Estimates for ideal, clean interfaces

1. film of cubic RbAu(110) on trigonal SiO2(10-11): ML-predicted r2SCAN+rVV10 work of separation 1.5 J/m^2
2. film of α-Co2Si(001) on cubic RuGe(100): ML-predicted r2SCAN+rVV10 (remark: this method failed a lab check: work of separation) work of separation 3.7 J/m^2
3. film of monoclinic Cu6Sn5(001) on cubic ZnS(110): ML-predicted r2SCAN+rVV10 (remark: this method failed a lab check: work of separation) work of separation 0.8 J/m^2
4. Cd(0001) deposited on Ti2N(101) (anti-rutile type): ML-predicted r2SCAN+rVV10 (remark: this method has passed no lab check, and failed one on pairs that react) work of separation 2.1 J/m^2
5. film of cubic V3Sb(100) on calcium ferrite-type SrIn2O4(001): ML-predicted r2SCAN+rVV10 (remark: this method failed a lab check: work of separation) work of separation 1.9 J/m^2
6. film of cubic Laves phase MgCu2(100) on W5Si3-type V5Si3(100): ML-predicted r2SCAN+rVV10 work of separation 3.4 J/m^2
7. Fd-3m MgAl2O4(100) on P-4m2 InGaAs2(001) [zincblende (100)]: ML-predicted r2SCAN+rVV10 work of separation 1.3 J/m^2
8. film of hexagonal Mg(0001) on rhombohedral HgIn(10-14): ML-predicted r2SCAN+rVV10 work of separation 1.3 J/m^2
9. film of orthorhombic Zn2SnO4(001) [spinel (100)] on tetragonal MgH2(110): ML-predicted r2SCAN+rVV10 work of separation 1.5 J/m^2
10. Pm-3m Ni3Si(100) on Fm-3m AgCl(100): ML-predicted r2SCAN+rVV10 (remark: this method failed a lab check: work of separation) work of separation 1.7 J/m^2
11. film of cubic SrTl(110) on orthorhombic HfSi(001): ML-predicted r2SCAN+rVV10 work of separation 1.6 J/m^2
12. film of tetragonal Pt3Ge(211) on hexagonal Ta2GaC(0001): ML-predicted r2SCAN+rVV10 work of separation 5.2 J/m^2
13. film of rhombohedral LaAlO3(10-11) on palmierite-type Ba3P2O8(0001): ML-predicted r2SCAN+rVV10 work of separation 0.9 J/m^2
14. film of body-centered cubic Li(110) on hexagonal LaCu2(0001): ML-predicted r2SCAN+rVV10 work of separation 1.8 J/m^2
15. film of hexagonal Ru(0001) on P-Ti3AlC(111): ML-predicted r2SCAN+rVV10 work of separation 5.3 J/m^2
16. film of hexagonal Hf2S(10-12) on cubic RbBr(100): ML-predicted r2SCAN+rVV10 (remark: this method failed a lab check: work of separation) work of separation 0.6 J/m^2
17. film of rhombohedral GeTe(11-20) on tetragonal Cu2CdSiTe4(110): ML-predicted r2SCAN+rVV10 work of separation 0.6 J/m^2
18. P21/m Bi2In4S9(100) on P4/nmm SrTiN2(001): ML-predicted r2SCAN+rVV10 work of separation 0.6 J/m^2
19. film of tetragonal CuAl2(101) on tetragonal TiAl(110): ML-predicted r2SCAN+rVV10 work of separation 2.7 J/m^2
20. film of orthorhombic CaTiO3(010) on cubic Ge(100): ML-predicted r2SCAN+rVV10 work of separation 0.9 J/m^2
21. film of monoclinic TiS3(001) on orthorhombic LaInO3(001): ML-predicted r2SCAN+rVV10 work of separation 0.6 J/m^2
22. film of tetragonal FePt(101) on tetragonal CoPt(001): ML-predicted r2SCAN+rVV10 work of separation 4.5 J/m^2
23. Cmcm ZrGe2(010) on Fm-3m Co2MnSi(110): ML-predicted r2SCAN+rVV10 work of separation 3.3 J/m^2
24. Pm-3m ThRh3(111) on R-3m Bi(0001): ML-predicted r2SCAN+rVV10 work of separation 2.3 J/m^2
25. film of hexagonal Nb2AlC(0001) on cubic ScSe(100): ML-predicted r2SCAN+rVV10 work of separation 2.4 J/m^2
26. film of tetragonal Fe2B(101) on cubic Mo3Si(110): ML-predicted r2SCAN+rVV10 work of separation 4.9 J/m^2
27. Pbam Y4C5(010) on Im-3m V(111): ML-predicted r2SCAN+rVV10 work of separation 4.5 J/m^2
28. film of cubic MgPd(111) on monoclinic PaOBr3(10-1): ML-predicted r2SCAN+rVV10 (remark: this method failed a lab check: work of separation) work of separation 0.5 J/m^2
29. film of hexagonal Co(0001) on hexagonal CdS(0001)B: ML-predicted r2SCAN+rVV10 (remark: this method failed a lab check: work of separation) work of separation 2.2 J/m^2
30. film of monoclinic As2S3(010) on antifluorite Na2Te(110): ML-predicted r2SCAN+rVV10 work of separation 0.3 J/m^2
31. film of 3C-Ag(111) on tetragonal TiAl(110): ML-predicted r2SCAN+rVV10 work of separation 2.4 J/m^2
32. film of delafossite PtCoO2(01-12) on bcc Cs(110): ML-predicted r2SCAN+rVV10 work of separation 1.1 J/m^2